Cs$_{4}$Ni$_{2}$Te$_{5}$S [P1], absolute temperature 300 K
functional: ML-r²SCAN+rVV10
isotopically pure lattice thermal conductivity: 0.4 W/(m K)

Ag$_{2}$ZrS$_{3}$ [C2/m], absolute temperature 300 K
functional: ML-DFT-r2SCAN
isotopically pure lattice thermal conductivity: 0.7 W/(m K)